Q: What does ML-DD-RSH-CAM give for interstitial H in LuNbO4 (C2/c) (remark: further charges may be stable)?
A: The transition level ε(−1/0) measured from the VBM is 5.10 eV.

Q: What does ML-r2SCAN with HSE06 band edges give for an As-on-Si antisite defect in magnesium silicon arsenide (I-42d) (remark: further charges may be stable)?
A: The transition level ε(−1/0) measured from the VBM is 1.58 eV.

Task: estimate the ML-HSE06 result for N on Se's site in GeAsSe (Pnna) (remark: further charges may be stable).
Answer: transition level ε(−1/0) measured from the VBM 0.78 eV

Q: What does ML-r2SCAN with HSE06 band edges give for C on P's site in Ca5Al2P6 (Pbam) (remark: further charges may be stable)?
A: The transition level ε(−1/0) measured from the VBM is 0.50 eV.

Task: estimate the ML-DD-RSH-CAM result for Mg substituting for Cu in KCu2NbSe4 (Ama2) (remark: further charges may be stable).
Answer: transition level ε(−1/0) measured from the VBM 2.53 eV

Q: What does ML-HSE06 give for interstitial N in Hf2N2O (P-3m1) (remark: further charges may be stable)?
A: The transition level ε(−1/0) measured from the VBM is 0.91 eV.

Q: What does ML-HSE06 give for Li substituting for Mg in magnesium dichromate (P21) (remark: further charges may be stable)?
A: The transition level ε(−1/0) measured from the VBM is 1.05 eV.

Task: estimate the ML-r2SCAN with HSE06 band edges result for Mg substituting for Sc in BiScV2O8 (P-3m1) (remark: further charges may be stable).
Answer: transition level ε(−1/0) measured from the VBM 0.71 eV

Task: estimate the ML-r2SCAN with HSE06 band edges result for F on O's site in AgScO2 (R-3m) (remark: further charges may be stable).
Answer: transition level ε(−1/0) measured from the VBM 3.07 eV

Task: estimate the ML-HSE06 result for C substituting for P in rhodium diphosphide (P21/c) (remark: further charges may be stable).
Answer: transition level ε(−1/0) measured from the VBM 0.05 eV

Task: estimate the ML-HSE06 result for Cl substituting for Se in Ag2Ga2TeSe3 (C2) (remark: further charges may be stable).
Answer: transition level ε(−1/0) measured from the VBM 1.37 eV

Task: estimate the ML-r2SCAN with HSE06 band edges result for As substituting for Si in copper zinc silicon sulfide (I-42m) (remark: further charges may be stable).
Answer: transition level ε(−1/0) measured from the VBM 1.52 eV

Q: What does ML-r2SCAN with HSE06 band edges give for Se substituting for P in Be2Ge2AsP3 (C2) (remark: further charges may be stable)?
A: The transition level ε(−1/0) measured from the VBM is 1.56 eV.

Task: estimate the ML-r2SCAN+rVV10 with HSE06 band edges result for Ir substituting for Zn in Zn3In2Se6 (R3) (remark: further charges may be stable).
Answer: transition level ε(−1/0) measured from the VBM 1.47 eV

Task: estimate the ML-HSE06 result for N substituting for O in zinc metasilicate (C2/c) (remark: further charges may be stable).
Answer: transition level ε(−1/0) measured from the VBM 2.13 eV

Q: What does ML-r2SCAN+rVV10 with HSE06 band edges give for Cl substituting for S in AsSF (P21/m) (remark: further charges may be stable)?
A: The transition level ε(−1/0) measured from the VBM is 2.31 eV.

Q: What does ML-r2SCAN with HSE06 band edges give for Si substituting for P in CaZn2P2 (P-3m1) (remark: further charges may be stable)?
A: The transition level ε(−1/0) measured from the VBM is 0.11 eV.

Task: estimate the ML-HSE06 result for As vacancy in MgSnHgGeAs4 (I-4) (remark: further charges may be stable).
Answer: transition level ε(−1/0) measured from the VBM 0.42 eV

Q: What does ML-HSE06 give for C on N's site in Al17O21N3 (P1) (remark: further charges may be stable)?
A: The transition level ε(−1/0) measured from the VBM is 2.91 eV.

Q: What does ML-r2SCAN with HSE06 band edges give for interstitial Sb in Ga2AsSb (P-4m2) (remark: further charges may be stable)?
A: The transition level ε(−1/0) measured from the VBM is 0.46 eV.

Q: What does ML-HSE06 give for a F interstitial in GaTaF6 (Fm-3m) (remark: further charges may be stable)?
A: The transition level ε(−1/0) measured from the VBM is 1.35 eV.

Q: What does ML-HSE06 give for a C vacancy in C5H4 (Cm) (remark: further charges may be stable)?
A: The transition level ε(−1/0) measured from the VBM is 3.35 eV.

Q: What does ML-HSE06 give for Ge vacancy in Ge3WO6 (C2/c) (remark: further charges may be stable)?
A: The transition level ε(−1/0) measured from the VBM is 0.80 eV.

Task: estimate the ML-HSE06 result for a Cd vacancy in Cd8S7Se (F-43m) (remark: further charges may be stable).
Answer: transition level ε(−1/0) measured from the VBM 0.98 eV